formula & space group & functional & reflectance (550 nm) [%] \\
\hline
HfOsSi & Ima2 & ML-r2SCAN meta-GGA & 47.0 \\
Sr$_{5}$Ga$_{2}$Ni$_{5}$Sb$_{10}$Pd$_{3}$ & P-6, no. 174 & ML-r2SCAN meta-GGA & 44.2 \\
Ba$_{4}$Pd$_{2}$In$_{3}$ & C2/m, no. 12 & ML-r2SCAN meta-GGA & 52.0 \\
Hf$_{3}$Cu$_{4}$Ge$_{4}$ & Immm, no. 71 & ML-r2SCAN meta-GGA & 49.3 \\
La6SbS5 & C2/m & ML-r2SCAN+rVV10 & 17.4 \\
Ag$_{2}$In$_{8}$Zn & C2/m, no. 12 & ML-r2SCAN meta-GGA & 85.2 \\
Dy$_{7}$Tl$_{3}$Cd$_{10}$ & Cmmm, no. 65 & ML-r2SCAN meta-GGA & 55.6 \\
La$_{3}$Zn$_{2}$Au & P4/mmm, no. 123 & ML-r2SCAN meta-GGA & 62.8 \\